# Surrogate-model predictions for materials that may not exist

We ran ML-HSE06 on substitutional phosphorus on the nitrogen site (P_N) in MgB₉N [R3̄m] (remark: further charges may be stable) and found that its (+1/0) thermodynamic transition level above the valence band edge is 0.21 eV.
When As vacancy in Ba8TeAs8S7 [Pnma] is calculated with ML-r2SCAN with HSE06 band edges (remark: further charges may be stable), the (+1/0) thermodynamic transition level above the valence band edge is 0.54 eV.
When a thulium interstitial (Tmᵢ) in RbTmS₂ [R3̄m] is calculated with ML-HSE06 (remark: further charges may be stable; 4f levels left out), the (+1/0) thermodynamic transition level above the valence band edge is 3.08 eV.
When C on As's site in AgIn3As2Se2 [P-4m2] is calculated with ML-HSE06 (remark: further charges may be stable), the (+1/0) thermodynamic transition level above the valence band edge is 0.01 eV.
When interstitial Al in BeAlSiAs3 [C2] is calculated with ML-HSE06 (remark: further charges may be stable), the (+1/0) thermodynamic transition level above the valence band edge is 1.59 eV.
We ran ML-DD-RSH-CAM on substitutional tin on the indium site (Sn_In) in ordered In₁.₅Al₀.₅O₃ [Pnma] (remark: further charges may be stable) and found that its (+1/0) thermodynamic transition level above the valence band edge is 4.39 eV.
When Pr on Ba's site in Ba2CaAl2P4 [C2/m] is calculated with ML-DD-RSH-CAM (remark: further charges may be stable; 4f levels left out), the (+1/0) thermodynamic transition level above the valence band edge is 1.03 eV.
We ran ML-r2SCAN with HSE06 band edges on C on O's site in CsSb(PO4)2 [P-3] (remark: further charges may be stable) and found that its (+1/0) thermodynamic transition level above the valence band edge is 3.05 eV.
We ran ML-r2SCAN with HSE06 band edges on substitutional antimony on the germanium site (Sb_Ge) in ordered Ge₀.₇₅Si₀.₂₅O₂ [P3₂21] (remark: further charges may be stable) and found that its (+1/0) thermodynamic transition level above the valence band edge is 3.78 eV.
We ran ML-HSE06 on substitutional neodymium on the zinc site (Nd_Zn) in ZnRuNb₂O₈ [P2] (remark: further charges may be stable; 4f levels left out) and found that its (+1/0) thermodynamic transition level above the valence band edge is 1.99 eV.
When Cl on S's site in GaS [P63/mmc] is calculated with ML-r2SCAN+rVV10 with HSE06 band edges (remark: further charges may be stable), the (+1/0) thermodynamic transition level above the valence band edge is 1.64 eV.
When interstitial Hf in Pb2HfO4 [Pbam] is calculated with ML-DD-RSH-CAM (remark: further charges may be stable), the (+1/0) thermodynamic transition level above the valence band edge is 3.46 eV.
We ran ML-HSE06 on a tellurium interstitial (Teᵢ) in MgTeP₂O₇ [Imma] (remark: further charges may be stable) and found that its (+1/0) thermodynamic transition level above the valence band edge is 2.13 eV.
When substitutional cobalt on the tin site (Co_Sn) in MgSnN₂ [I4̄2d] is calculated with ML-r2SCAN with HSE06 band edges (remark: further charges may be stable), the (+1/0) thermodynamic transition level above the valence band edge is 1.17 eV.
We ran ML-HSE06 on substitutional nitrogen on the oxygen site (N_O) in BaMgO₂ [Cmcm] (remark: further charges may be stable) and found that its (+1/0) thermodynamic transition level above the valence band edge is 1.13 eV.
We ran ML-HSE06 on Cl on S's site in Cd3SeS2 [Fdd2] (remark: further charges may be stable) and found that its (+1/0) thermodynamic transition level above the valence band edge is 1.90 eV.
We ran ML-HSE06 on Nb on Zr's site in HfZr3O8 [P1] (remark: further charges may be stable) and found that its (+1/0) thermodynamic transition level above the valence band edge is 3.71 eV.
When Si on Ga's site in Ga3AlSb4 [P-43m] is calculated with ML-DD-RSH-CAM (remark: further charges may be stable), the (+1/0) thermodynamic transition level above the valence band edge is 1.11 eV.
We ran ML-HSE06 on the antimony vacancy (V_Sb) in NaZnSb [P4/nmm] (remark: further charges may be stable) and found that its (+1/0) thermodynamic transition level above the valence band edge is 0.38 eV.
We ran ML-r2SCAN with HSE06 band edges on substitutional palladium on the copper site (Pd_Cu) in Cu₂Ga₂TeS₃ [C2] (remark: further charges may be stable) and found that its (+1/0) thermodynamic transition level above the valence band edge is 0.41 eV.
We ran ML-r2SCAN+rVV10 with HSE06 band edges on Sb on Sn's site in SnSe [Pnma] (remark: further charges may be stable) and found that its (+1/0) thermodynamic transition level above the valence band edge is 0.98 eV.
When substitutional chlorine on the oxygen site (Cl_O) in ordered inverse spinel Zn₂SnO₄ [P4₁22] is calculated with ML-r2SCAN with HSE06 band edges (remark: further charges may be stable), the (+1/0) thermodynamic transition level above the valence band edge is 3.25 eV.
We ran ML-HSE06 on antimony on the yttrium site (Sb_Y) in YNbCo₂Sb₂ [P4̄m2] (remark: further charges may be stable) and found that its (+1/0) thermodynamic transition level above the valence band edge is 0.94 eV.
We ran ML-HSE06 on Br on O's site in BaAlO(BO3) [P-6] (remark: further charges may be stable) and found that its (+1/0) thermodynamic transition level above the valence band edge is 4.74 eV.
When the oxygen vacancy (V_O) in C₁₃H₁₄FeO₅ [P2₁] is calculated with ML-HSE06 (remark: further charges may be stable), the (+1/0) thermodynamic transition level above the valence band edge is 0.60 eV.
When substitutional fluorine on the selenium site (F_Se) in Tl₃BSe₃ [P2₁/m] is calculated with ML-HSE06 (remark: further charges may be stable), the (+1/0) thermodynamic transition level above the valence band edge is 1.19 eV.
When an oxygen interstitial (Oᵢ) in Ba₅I₂O₁₂ [Pnma] is calculated with ML-HSE06 (remark: further charges may be stable), the (+1/0) thermodynamic transition level above the valence band edge is 1.14 eV.
When a bromine interstitial (Brᵢ) in ordered Cs₀.₆Na₀.₄Br [Immm] is calculated with ML-r2SCAN+rVV10 with HSE06 band edges (remark: further charges may be stable), the (+1/0) thermodynamic transition level above the valence band edge is 1.39 eV.
We ran ML-r2SCAN with HSE06 band edges on the fluorine vacancy (V_F) in CaAlF₅ [C2/c] (remark: further charges may be stable) and found that its (+1/0) thermodynamic transition level above the valence band edge is 7.37 eV.
We ran ML-r2SCAN+rVV10 with HSE06 band edges on Cl on O's site in Cs2PbV2O7 [R-3m] (remark: further charges may be stable) and found that its (+1/0) thermodynamic transition level above the valence band edge is 2.67 eV.
When As on Se's site in Sc2SeS2 [Immm] is calculated with ML-DD-RSH-CAM (remark: further charges may be stable), the (+1/0) thermodynamic transition level above the valence band edge is 0.70 eV.
We ran ML-PBE0 on substitutional calcium on the cesium site (Ca_Cs) in CsRb₂GaO₃ [C2/m] (remark: further charges may be stable) and found that its (+1/0) thermodynamic transition level above the valence band edge is 4.54 eV.